Compound  Space group  System  Method  Diffusion barrier [eV]
HfO(SO4)  Pnma  O migration by the interstitial mechanism, path: the easiest  ML-r2SCAN on a learned potential's paths  0.7
BiTi2O4  C2/m, No. 12  vacancy-mediated oxygen self-diffusion, path: the easiest  ML-r2SCAN on a learned potential's paths  0.9
magnesia (MgO)  P63mc, No. 186  vacancy-mediated magnesium self-diffusion, ion charge: 2, path: the easiest  ML-r2SCAN on a learned potential's paths  1.2
niobium tin carbide (Nb2SnC)  P63/mmc, No. 194  vacancy-mediated tin self-diffusion, path: the easiest  ML-r2SCAN on a learned potential's paths  0.7
Ac3NbO7  C2221, No. 20  vacancy-mediated actinium self-diffusion, ion charge: 3, path: the easiest  ML-r2SCAN on a learned potential's paths  1.9
La2In2Ni9P2Rh9  Cmme, No. 67  vacancy-mediated nickel self-diffusion, path: the easiest  ML-r2SCAN on a learned potential's paths  1.4
BaCu2O2  I41/amd, No. 141  vacancy-mediated copper self-diffusion, ion charge: 1, path: the easiest  ML-r2SCAN on a learned potential's paths  0.8
SrYCuTe3  P21/m  Te migration by the interstitial mechanism, path: the easiest  ML-r2SCAN+rVV10 on a learned potential's paths  0.4
NaCeP2S6  P-1, No. 2  interstitial phosphorus diffusion, ion charge: 2, path: the easiest  ML-r2SCAN+rVV10 on a learned potential's paths  0.8
Mo3Sb  Pm-3n, No. 223  vacancy-mediated molybdenum self-diffusion, path: the easiest  ML-r2SCAN on a learned potential's paths  1.8
Sr2Mn2OS2F2  I4/mmm, No. 139  interstitial strontium diffusion, ion charge: 2, path: the easiest  ML-HSE06 on a learned potential's paths  0.9
Au2ZnSiS4  Pmn21, No. 31  vacancy-mediated gold self-diffusion, ion charge: 1, path: the easiest  ML-HSE06 on a learned potential's paths  0.6
lanthanum orthoferrite (LaFeO3)  R-3c, No. 167  vacancy-mediated oxygen self-diffusion, ion charge: -2, path: the easiest  ML-r2SCAN on a learned potential's paths  0.5
LiAgPb  P63/mmc, No. 194  interstitial silver diffusion, path: the easiest  ML-r2SCAN on a learned potential's paths  0.0
strontium oxyorthosilicate (Sr3SiO5)  I4/mcm, No. 140  vacancy-mediated strontium self-diffusion, ion charge: 2, path: the easiest  ML-r2SCAN on a learned potential's paths  1.3
BaFe2S4  Fddd, No. 70  vacancy-mediated sulfur self-diffusion, ion charge: -2, path: the easiest  ML-HSE06 on a learned potential's paths  1.0
K2Li4O3  I4/mmm, No. 139  vacancy-mediated lithium self-diffusion, ion charge: 1, path: the easiest  ML-HSE06 on a learned potential's paths  0.4
RbAgTe3O10  Pnma, No. 62  interstitial silver diffusion, ion charge: 1, path: the easiest  ML-r2SCAN on a learned potential's paths  0.5
MgCdPN3  Pna21, No. 33  vacancy-mediated phosphorus self-diffusion, ion charge: 2, path: the easiest  ML-r2SCAN on a learned potential's paths  2.6
barium monotelluride (BaTe)  Fm-3m, No. 225  interstitial barium diffusion, ion charge: 2, path: the easiest  ML-r2SCAN+rVV10 on a learned potential's paths  0.7
Sr2Al  Pnma, No. 62  interstitial strontium diffusion, path: the easiest  ML-r2SCAN on a learned potential's paths  0.2
ScFeN2  Pmc21, No. 26  interstitial nitrogen diffusion, path: the easiest  ML-r2SCAN on a learned potential's paths  1.3
Ba5Nb4O15  P-3c1  Ba migration by the vacancy mechanism, charge: 2, path: the easiest  ML-r2SCAN on a learned potential's paths  0.9
AgMg2GaO4  Pmn21, No. 31  interstitial silver diffusion, ion charge: 1, path: the easiest  ML-r2SCAN on a learned potential's paths  0.1
CaFeBi2O6  R-3, No. 148  interstitial iron diffusion, ion charge: 1, path: the easiest  ML-r2SCAN on a learned potential's paths  1.2
AlBiSe2O  R3, No. 146  vacancy-mediated aluminum self-diffusion, ion charge: 3, path: the easiest  ML-HSE06 on a learned potential's paths  1.3
Mo5SiGa2  I4/mcm  Mo migration by the vacancy mechanism, path: the easiest  ML-r2SCAN on a learned potential's paths  2.0
Mg3SrTi4O12  P-1  O migration by the vacancy mechanism, charge: -2, path: the easiest  ML-r2SCAN on a learned potential's paths  0.7
Hf2Cr2O7  Fd-3m, No. 227  vacancy-mediated oxygen self-diffusion, ion charge: -2, path: the easiest  ML-r2SCAN+U on a learned potential's paths  0.6
BeTe  F-43m  Te migration by the vacancy mechanism, charge: -2, path: the easiest  ML-r2SCAN+rVV10 on a learned potential's paths  2.4
Ga5S8  C2/m  S migration by the vacancy mechanism, charge: -2, path: the easiest  ML-r2SCAN on a learned potential's paths  1.0
In2(SiN2)3  R-3c  In migration by the vacancy mechanism, charge: 3, path: the easiest  ML-r2SCAN on a learned potential's paths  1.9